Approximate values from a learned model for known or invented materials (not simulated directly):

| compound | space group | theory | work function [eV] |
|---|---|---|---|
| (110)-oriented Pt3Y surface | Pm-3m, #221 | ML-r²SCAN | 4.3 |